Crystal & Functional & Remark & Result \\
\hline
P-6m2 MoC(10-10) on P-3m1 PtSe2(0001) & ML-r2SCAN+rVV10 & this method failed a lab check & work of separation (WoS) 0.72 J/m² \\
monolayer BiOCl on Sn(100) & ML-r2SCAN+rVV10 with HSE06 band edges & this method failed a lab check & n-SBH -0.23 eV \\